Estimates, from a fitted model

# ML-estimated refractive index; ML-estimated characteristic Debye temperature [kelvin]; ML-estimated melting point T_m [K]
BaGa2Te4, 2.85 170 1198
Ba2LaTaO6 (C2/m, No. 12), 2.07 320 2523
CsH0.98Li0.02F2, 1.39 170 504
N0.6As1.4O, 2.19 290 834
Zn2Cu(VO4)2, 2.14 440 1334
Cs10Ce2Be3Br12Cl12, 1.63 140 804
PbHf0.2Ti0.8Fe0.002O3, 2.49 300 1382
K2ZrSF12, 1.35 220 485
Li2MgH8S2O12, 1.49 450 673
Fe0.04Zn0.91Al1.99Co0.04Mn0.0276Pd0.0024O4, 1.78 730 2059
BAsO3, 1.76 340 690
F2, 1.41 160 78.0
AuH3NCl3, 1.89 150 364
K3AsS4, 1.88 200 920
HfK0.6O5PRb0.4, 1.69 420 1796
KLiSeO4, 1.51 310 902
CdSe0.04S0.96, 2.35 220 1626
Dy3Cd3As5, 3.83 240 1579
Rb10Be2Ca3P4O20, 1.61 340 1454
Ca3MgGe2O8 (P21/c, No. 14), 1.75 510 1873
Si0.98Ge0.02O2 (P43212), 1.50 530 1195
KAlGe3O8, 1.64 420 1508
ZnP2(H4O3)6, 1.48 370 515
KZn(FeO2)3, 2.08 430 1549